Values estimated by a neural network for possibly hypothetical materials (not first-principles results)

Crystal  Symmetry  Functional  Resistivity times mean free path along worst axis [×10⁻¹⁶ Ω m²]
InMgSi2  Pnma  ML-r2SCAN meta-GGA  38.6
La4Ag5Sn3  Cm  ML-r2SCAN meta-GGA  78
Ba4Sb5Zn3  P6/mmm  ML-r2SCAN meta-GGA  490
Sr2NiRuO6  R-3m  ML-r2SCAN+U  63
Rh3In24Zr4La2  I4/mmm  ML-r2SCAN meta-GGA  58
Pt3Pd2Zr4Ca  P-4m2  ML-r2SCAN meta-GGA  30.0
Y4P3  R-3m  ML-r2SCAN+rVV10  156
Ag4Mg8Sr  I4/mmm  ML-r2SCAN meta-GGA  15.3
Fe2ScGeC  Cmcm  ML-r2SCAN meta-GGA  40.0
MgIrCo  Pm  ML-r2SCAN meta-GGA  23.7
CoV3  P4/mmm  ML-r2SCAN meta-GGA  10.8
Au2Ba2Si  P4/mbm  ML-r2SCAN meta-GGA  35.9
Ni2Pd3Au3  Immm  ML-r2SCAN meta-GGA  13.9
Ga5Co2Zr4  P2/m  ML-r2SCAN meta-GGA  38.9
CrNi2Sn3  Cmmm  ML-r2SCAN meta-GGA  35.0
IrNiMo  Imm2  ML-r2SCAN meta-GGA  15.1
Pt5ZrGe  P4/mmm  ML-r2SCAN meta-GGA  45.4
Cu5IrZr6  Cmmm  ML-r2SCAN meta-GGA  18.8
Sn8Cu2Rh3  Cmmm  ML-r2SCAN meta-GGA  23.3
CaZr3Al2  Pmma  ML-r2SCAN meta-GGA  53
MnRuAs  P-62m  ML-r2SCAN meta-GGA  53
Ru2MgAu4Sr  R-3m  ML-r2SCAN meta-GGA  51
BaHg4Ge2Bi4  P31m  ML-r2SCAN+rVV10  72
Pt2Ag2Zn2Sc7Ca7  Cm  ML-r2SCAN meta-GGA  58
BiGeO2  R3m  ML-r2SCAN+rVV10  163
In2Ni2Mg3  R-3m  ML-r2SCAN meta-GGA  22.1
manganese ditelluride  Pnnm  ML-r2SCAN meta-GGA  180
Sr6Si3Pd2W3  C2/m  ML-r2SCAN meta-GGA  180
Ta4Si3  Pnma  ML-r2SCAN meta-GGA  29.5
Ga2Pt4Ni3  C2/m  ML-r2SCAN meta-GGA  15.0
Al2Au2Ce  I4/mmm  ML-r2SCAN meta-GGA  21.8
BiGa2Ba5  I4/mcm  ML-r2SCAN meta-GGA  122